Machine-learning estimates, not calculations

{"compound": "Ag(001) on BN(0001) (layered boron nitride structure)", "method": "ML-r2SCAN+rVV10", "remark": "this method failed its lab check", "interfacial work of separation [J m-2]": 0.4}
{"compound": "cubic HoHg(111) on top of cubic CdSe(100)", "method": "ML-r2SCAN+rVV10", "remark": "this method failed a lab check: work of separation", "interfacial work of separation [J m-2]": 2.31}
{"compound": "rhombohedral Y2C(0001) on top of monoclinic MgV2O6(001)", "method": "ML-r2SCAN+rVV10", "remark": "this method failed a lab check: work of separation", "interfacial work of separation [J m-2]": 2.85}
{"compound": "CuPd(110) on TaN(10−11) (ε-TaN structure)", "method": "ML-r2SCAN+rVV10", "remark": "this method has passed no lab check, and failed one on pairs that react", "interfacial work of separation [J m-2]": 3.17}
{"compound": "Pd(111) on Ni2Si(100) (Co2Si structure)", "method": "ML-r2SCAN+rVV10", "remark": "this method has passed no lab check, and failed one on pairs that react", "interfacial work of separation [J m-2]": 3.97}
{"compound": "cubic TbTe(100) on top of cubic ScPt(110)", "method": "ML-r2SCAN+rVV10", "interfacial work of separation [J m-2]": 1.32}
{"compound": "cubic VIr3(111) on top of monoclinic Nb6C5(11-1)", "method": "ML-r2SCAN+rVV10", "interfacial work of separation [J m-2]": 3.89}
{"compound": "Im-3m Cr(100) on I-42d AgInSe2(110)", "method": "ML-r2SCAN+rVV10", "remark": "this method failed a lab check: work of separation", "interfacial work of separation [J m-2]": 1.81}
{"compound": "Si-terminated W5Si3-type W5Si3(110)/Fe(110) interface", "method": "ML-r2SCAN+rVV10", "remark": "this method has passed no lab check, and failed one on pairs that react", "interfacial work of separation [J m-2]": 4.36}
{"compound": "cubic Cr(110) on top of cubic ZrRu(110)", "method": "ML-r2SCAN+rVV10", "interfacial work of separation [J m-2]": 4.19}
{"compound": "orthorhombic HfSi2(001) on top of orthorhombic CaAg(001)", "method": "ML-r2SCAN+rVV10", "interfacial work of separation [J m-2]": 1.79}
{"compound": "cubic PdAs2(111) on top of cubic FeRh(111)", "method": "ML-r2SCAN+rVV10", "interfacial work of separation [J m-2]": 3.25}
{"compound": "P-6m2 TaN(10-10) on C2/c Nb2O5(100)", "method": "ML-r2SCAN+rVV10", "remark": "this method failed a lab check: work of separation", "interfacial work of separation [J m-2]": 1.33}
{"compound": "rock salt-type NaF(001)/Sc(0001) interface", "method": "ML-r2SCAN+rVV10", "remark": "this method failed a lab check: a work of adhesion's change between two substrates", "interfacial work of separation [J m-2]": 0.55}
{"compound": "hexagonal RhTe(10-10) on top of cubic YPtSb(110)", "method": "ML-r2SCAN+rVV10", "remark": "this method failed a lab check: work of separation", "interfacial work of separation [J m-2]": 1.18}
{"compound": "Pm-3m FeNi3(100) on P21/m TiS3(001)", "method": "ML-r2SCAN+rVV10", "remark": "this method failed a lab check: work of separation", "interfacial work of separation [J m-2]": 2.47}